ML-r2SCAN+rVV10 with HSE06 band edges gives the B2O3 (10-11) [P3_121]/BaSnO3 (110) [Pm-3m] heterointerface, fit 2 a valence-band edge of B2O3 above that of BaSnO3 of -0.65 eV.

ML-r2SCAN+rVV10 with HSE06 band edges gives the SiS2 (110) [Ibam]/PbO (100) [Pbcm] heterointerface a valence-band edge of SiS2 above that of PbO of -1.29 eV.

ML-r2SCAN+rVV10 with HSE06 band edges predicts that the SrZn2As2 (0001) [P-3m1]/Ba2ZnSb2 (110) [Ibam] heterointerface has a valence-band edge of SrZn2As2 above that of Ba2ZnSb2 of -0.41 eV.

ML-r2SCAN+rVV10 with HSE06 band edges predicts that the AgAlTe2 (110) [I-42d]/HfO2 (11-1) [P2_1/c] heterointerface has a valence-band edge of AgAlTe2 above that of HfO2 of 3.15 eV.

ML-r2SCAN+rVV10 with HSE06 band edges gives P61 In2Se3(10-10) on Pn-3m Cu2O(111) a valence-band edge of In2Se3 above that of Cu2O of -0.55 eV.

ML-r2SCAN+rVV10 with HSE06 band edges gives P42/mbc PdSe(001) on F-43m BP(110) a valence-band edge of PdSe above that of BP of 0.04 eV.

ML-r2SCAN+rVV10 with HSE06 band edges gives the Si (100) [Fd-3m]/IrP3 (100) [Im-3] heterointerface a valence-band edge of Si above that of IrP3 of -0.96 eV.

ML-r2SCAN+rVV10 with HSE06 band edges gives P43212 ZnP2(001) on Fm-3m BaO(100), fit 2 a valence-band edge of ZnP2 above that of BaO of 0.91 eV.

ML-r2SCAN+rVV10 with HSE06 band edges gives the NaBr (110) [Fm-3m]/Bi2In4S9 (100) [P2_1/m] heterointerface a valence-band edge of NaBr above that of Bi2In4S9 of -0.54 eV.

ML-r2SCAN+rVV10 with HSE06 band edges predicts that the CsF (110) [Fm-3m]/AlAs (100) [F-43m] heterointerface has a valence-band edge of CsF above that of AlAs of -4.33 eV.

ML-r2SCAN+rVV10 with HSE06 band edges gives the CdTe (100) [F-43m]/HfSe3 (001) [P2_1/m] heterointerface a valence-band edge of CdTe above that of HfSe3 of 0.63 eV.

ML-r2SCAN+rVV10 with HSE06 band edges predicts that the SnF4 (001) [I4/mmm]/FeF2 (101) [P4_2/mnm] heterointerface has a valence-band edge of SnF4 above that of FeF2 of -4.27 eV.

ML-r2SCAN+rVV10 with HSE06 band edges predicts that Fm-3m AgBr(110) on Fd-3m La2Zr2O7(110) has a valence-band edge of AgBr above that of La2Zr2O7 of 1.54 eV.

ML-r2SCAN+rVV10 with HSE06 band edges gives the GaGeTe (0001) [R-3m]/PbSb2O6 (10-11) [P-31m] heterointerface a valence-band edge of GaGeTe above that of PbSb2O6 of 2.41 eV.

ML-r2SCAN+rVV10 with HSE06 band edges gives the SnSe (010) [Cmcm]/P (010) [Cmce] heterointerface a valence-band edge of SnSe above that of P of 0.01 eV.

ML-r2SCAN+rVV10 with HSE06 band edges predicts that the BP (111)A [F-43m]/YCuS2 (100) [Pnma] heterointerface has a valence-band edge of BP above that of YCuS2 of 0.78 eV.

ML-r2SCAN+rVV10 with HSE06 band edges predicts that the MgCl2 (0001) [P-3m1]/CaI2 (0001) [P-3m1] heterointerface has a valence-band edge of MgCl2 above that of CaI2 of -2.16 eV.

ML-r2SCAN+rVV10 with HSE06 band edges gives Fm-3m Li2Te(111) on F-43m ScNiBi(110) a valence-band edge of Li2Te above that of ScNiBi of -2.31 eV.

ML-r2SCAN+rVV10 with HSE06 band edges predicts that the BaTiO3 (100) [Amm2]/BaO2H2 (001) [P2_1/c] heterointerface has a valence-band edge of BaTiO3 above that of BaO2H2 of 0.56 eV.

ML-r2SCAN+rVV10 with HSE06 band edges gives the TlBiTe2 (0001) [R-3m]/RbO (011) [Immm] heterointerface, fit 3 a valence-band edge of TlBiTe2 above that of RbO of 0.35 eV.

ML-r2SCAN+rVV10 with HSE06 band edges predicts that R-3c AlF3(01-12) on R-3 CaPdF6(11-20) has a valence-band edge of AlF3 above that of CaPdF6 of -0.84 eV.

ML-r2SCAN+rVV10 with HSE06 band edges gives the KHgF3 (100) [Pm-3m]/AlAs (110) [F-43m] heterointerface a valence-band edge of KHgF3 above that of AlAs of -1.52 eV.

ML-r2SCAN+rVV10 with HSE06 band edges predicts that the Cu2CdGeTe4 (001) [I-42m]/CuInO2 (01-12) [R-3m] heterointerface has a valence-band edge of Cu2CdGeTe4 above that of CuInO2 of 0.92 eV.

ML-r2SCAN+rVV10 with HSE06 band edges predicts that the SiS2 (100) [Ibam]/TiO2 (101) [P4_2/mnm] heterointerface has a valence-band edge of SiS2 above that of TiO2 of 0.30 eV.